# Values estimated by a neural network for real and hypothetical materials (not calculations)

ML-r2SCAN+rVV10 gives C16H20Cl2N4O4 (No. 5) a mean electron mass of 7 m_e.
ML-r2SCAN meta-GGA gives Li3MoO8Re (No. 160) a mean electron mass of 16 m_e.
ML-r2SCAN+U predicts that CuO7Ta2Zn (No. 29) has a mean electron mass of 5 m_e.
ML-r2SCAN meta-GGA gives Cd2MgO6Pu (No. 146) a mean electron mass of 15 m_e.
ML-r2SCAN+rVV10 gives ordered Sn0.5Si0.5S2 (No. 12) a mean electron mass of 0.5 m_e.
ML-r2SCAN meta-GGA predicts that AlCd4GaO12Pa2 (No. 14) has a mean electron mass of 0.5 m_e.
ML-r2SCAN+rVV10 predicts that O4SrTe (No. 88) has a mean electron mass of 0.5 m_e.
ML-r2SCAN meta-GGA predicts that Li2Cu2US4 (C2/m) has a mean electron mass of 7 m_e.
ML-r2SCAN meta-GGA predicts that BCdGaO4 (No. 37) has a mean electron mass of 0.4 m_e.
ML-r2SCAN+rVV10 predicts that C16H14CaN2O4 (No. 15) has a mean electron mass of 6 m_e.
ML-r2SCAN+rVV10 gives Ag2S4SiZn (No. 121) a mean electron mass of 0.23 m_e.
ML-r2SCAN meta-GGA gives INi2O4P (No. 123) a mean electron mass of 9 m_e.
ML-r2SCAN+rVV10 gives GeH6C2 (No. 1) a mean electron mass of 1.1 m_e.
ML-HSE06 with spin-orbit coupling where it matters, over all directions gives CdMg2Te3 (No. 36) a mean electron mass of 0.19 m_e.
ML-r2SCAN meta-GGA predicts that BeCa19Na2O30Zn4 (No. 2) has a mean electron mass of 4 m_e.
ML-r2SCAN+rVV10 predicts that B2LaRb3S6 (No. 12) has a mean electron mass of 1.4 m_e.
ML-r2SCAN+U predicts that Cr2Mn3Na4O18Sb4 (No. 123) has a mean electron mass of 0.6 m_e.
ML-r2SCAN+rVV10 predicts that Ba7SrIr8F48 (P-1) has a mean electron mass of 35 m_e.
ML-r2SCAN meta-GGA predicts that F8In2LiRb (No. 2) has a mean electron mass of 0.6 m_e.
ML-r2SCAN meta-GGA gives alpha-KO8W2Y a mean electron mass of 4 m_e.
ML-r2SCAN+rVV10 predicts that As2BaCaP4Sn4Zn (No. 2) has a mean electron mass of 0.4 m_e.
ML-r2SCAN meta-GGA predicts that Au2GeO4 (Cccm) has a mean electron mass of 1.4 m_e.
ML-r2SCAN+rVV10 predicts that La4N2SSe2 (No. 12) has a mean electron mass of 0.9 m_e.
ML-r2SCAN meta-GGA gives AsSSi (No. 52) a mean electron mass of 0.7 m_e.